Surrogate-model predictions

formula	functional	remark	work of separation (WoS) [J m-2]
Pm-3m VIr3(111) on F-43m CdTe(111)B	surrogate r2SCAN+rVV10	this method failed a lab check: work of separation	1.9
cubic YH₂(110) on a rhombohedral BiAlO₃(112̄0) substrate	surrogate r2SCAN+rVV10	this method failed a lab check: work of separation	2.8